According to ML-r2SCAN meta-GGA, monoclinic Na2CaMgS2O in C2/m, monoclinic has a static dielectric constant of 11.
According to ML-r2SCAN meta-GGA, trigonal WSb3ON7H4 in P-3m1, trigonal has an estimated band gap of 1.0 eV.
At the ML-r2SCAN+rVV10 level, amorphous AlSiOxNy (Al:Si = 74:26, O:N = 50:50) (remark: a learned potential made the glass) shows a Young's modulus of 195 GPa.
According to ML-HSE06 hybrid DFT, cubic ordered Tl3Nb0.5Ta0.5S4 in P-43m, cubic has an estimated band gap of 2.9 eV.
At the ML-r2SCAN meta-GGA level, the (100) surface of MgRuPtSn in Pmmm shows a work function of 4.3 eV.
According to ML-r2SCAN meta-GGA, amorphous Mo78Pt13Si9 (remark: a learned potential made the glass) has a formation energy of 0.1 eV/atom.
At the ML-r2SCAN+rVV10 level, Ba6Sr2Sb4BrCl3 in P-1 shows a hole mass of 1.8 m_e.
According to ML-r2SCAN+rVV10, amorphous B7H9N20W64 (2.229 g/cc) (remark: a learned potential made the glass) has a formation energy of 0.2 eV/atom.
According to ML-r2SCAN meta-GGA, tetragonal Sc5Ni2Ag(112) surface in I4/mcm, tetragonal has a surface energy of 1.3 J/m2.
At the ML-r2SCAN meta-GGA level, dilute-limit Sn incorporation in hexagonal hafnium in P6/mmm, hexagonal shows a heat of solution from its element of -0.7 eV.
According to ML-r2SCAN meta-GGA, amorphous Zn0.6Ge0.21Sn0.19O1.4 (remark: a learned potential made the glass) has a static dielectric constant of 13.
According to ML-r2SCAN+rVV10, amorphous Al34P32Se34 (remark: a learned potential made the glass) has a density of 3.6 g/cm³.
At the ML-r2SCAN+rVV10 level, P63mc BeO(11-20) on Pbcn Rh2S3(010) (remark: this method failed a lab check) shows a work of separation of 0.5 J/m².
According to ML-r2SCAN with HSE06 band edges, a Pt vacancy (VPt) in rhombohedral Ba3NiPtO6 in R-3c, rhombohedral (growth conditions giving the lowest defect formation energy) (remark: further charges may be stable) has a formation energy with Fermi level in mid gap of 0.8 eV.
At the ML-r2SCAN+rVV10 level, amorphous Hf0.71Zr0.19Y0.1O1.95 (remark: a learned potential made the glass) shows a density of 8.3 g/cm³.
According to ML-r2SCAN meta-GGA, the interface between LaPd3 and Ga2AsP(001) has an interface energy of 0.1 J/m².
According to ML-r2SCAN meta-GGA, monoclinic Ag5TeO5 in C2/m, monoclinic has a formation energy of -0.5 eV/atom.
At the ML model of the study of adsorption in HSE06 (starting from r2SCAN+rVV10's structures) level, trigonal GdRh2V(10-10) surface in P321, trigonal shows an adsorption energy of S by HSE06 of -2.9 eV.
At the ML-r2SCAN+rVV10 level, TiO5 in Cmcm shows a shear modulus of 24 GPa.
At the ML-r2SCAN meta-GGA level, monoclinic NaLaI4(010) surface in P2/c, monoclinic shows an ionization potential of 6.7 eV.
According to ML-r2SCAN on a learned potential's paths, vacancy-mediated Pt self-diffusion in tetragonal platinum in P42/mnm, tetragonal (path: the easiest) has a migration barrier of 1.2 eV.
According to ML-r2SCAN+rVV10 with HSE06 band edges, the Pt3Sn(111)/monolayer MoSi2N4 junction (remark: this method failed a lab check) has an electron barrier of 0.9 eV.
According to ML-HSE06 with spin–orbit coupling, GaAs1−xPx (x = 0.1875)/MgxCd1−xSe (x = 0.5) grown on In0.25Ga0.75P(001) (remark: this method failed a lab check) has a hole barrier from the first layer into the second of 1.0 eV.
At the ML-HSE06 hybrid DFT level, monoclinic Y2TeSeS in C2/m, monoclinic shows an estimated band gap of 2.1 eV.